Surrogate-model predictions

| Formula | Method | Remark | Ideal work of separation [J/m²] |
|---|---|---|---|
| film of P63/mmc Be(0001) on P21/m TaSe3(10-1) | ML-predicted r2SCAN+rVV10 | - | 0.38 |
| Pnma PtGe(011) on R-3m NaLuS2(10-14) | ML-predicted r2SCAN+rVV10 | this method failed a lab check: work of separation | 0.68 |
| film of Pm-3m FeNi3(110) on R-3c Cr2O3(01-12) | ML-predicted r2SCAN+rVV10 | this method failed a lab check: work of separation | 1.98 |
| film of I4/m CsAgO(110) on P63mc GaN(11-20) | ML-predicted r2SCAN+rVV10 | - | 0.55 |
| film of Fm-3m Pt(111) on P4/nmm ZrSiS(001) | ML-predicted r2SCAN+rVV10 | - | 2 |
| Pb(111) bonded to Al2O3(100) (β-gallia structure) | ML-predicted r2SCAN+rVV10 | this method failed a lab check: a work of adhesion's change between two substrates | 0.4 |
| film of Pnma PtSi(100) on Pna21 CdP2(110) | ML-predicted r2SCAN+rVV10 | this method failed a lab check: work of separation | 1.73 |
| film of P6/mmm ThNi2(10-11) on Pnma Ru4Si3(001) | ML-predicted r2SCAN+rVV10 | - | 4.06 |
| film of Fd-3m YNi2(100) on P4/nmm PaAs2(001) | ML-predicted r2SCAN+rVV10 | - | 2.39 |
| film of Fm-3m Li2S(110) on Pbam Bi2Al4O9(010) | ML-predicted r2SCAN+rVV10 | - | 0.44 |
| film of R-3m Bi(0001) on P-3m1 NiTe2(0001) | ML-predicted r2SCAN+rVV10 | - | 0.43 |
| Ga(010) bonded to PtSi(111) (MnP type) | ML-predicted r2SCAN+rVV10 | this method has passed no lab check, and failed one on pairs that react | 2.18 |
| Fm-3m Ir2P(110) on Pcca BiGaO3(001) | ML-predicted r2SCAN+rVV10 | this method failed a lab check: work of separation | 1.08 |
| P4132 Nb3Al2C(110) on P213 PdGa(110) | ML-predicted r2SCAN+rVV10 | - | 3.5 |
| film of Fm-3m ThN(111) on F-43m SiC(110) | ML-predicted r2SCAN+rVV10 | this method failed a lab check: work of separation | 3.65 |
| Im-3m Li(100) on Cmc21 BaZnF4(010) | ML-predicted r2SCAN+rVV10 | this method failed a lab check: work of separation | 0.66 |
| Fm-3m ScSe(100) on P21/m HfSe3(001) | ML-predicted r2SCAN+rVV10 | this method failed a lab check: work of separation | 1.22 |
| Pnma Pt3Ge2(100) on P63/mcm Zr5Al3C(10-11) | ML-predicted r2SCAN+rVV10 | - | 4.21 |
| Pm-3n Nb3Sn(111) on F-43m AlP(111)B | ML-predicted r2SCAN+rVV10 | this method failed a lab check: work of separation | 2.85 |
| film of R-3m Bi3Se4(0001) on Fd-3m Si(110) | ML-predicted r2SCAN+rVV10 | this method failed a lab check: work of separation | 1.65 |
| Pbcn Rh2O3(100) on F-43m ZnS(110) | ML-predicted r2SCAN+rVV10 | - | 1.01 |
| film of Fd-3m Ge(111) on R-3m Sb2Te2Se(0001) | ML-predicted r2SCAN+rVV10 | - | 0.72 |
| film of I-43d Y2C3(110) on Pm-3m MgAg(110) | ML-predicted r2SCAN+rVV10 | - | 1.62 |
| film of Pmmn Cu3Al(100) on Im-3m W(111) | ML-predicted r2SCAN+rVV10 | - | 3.78 |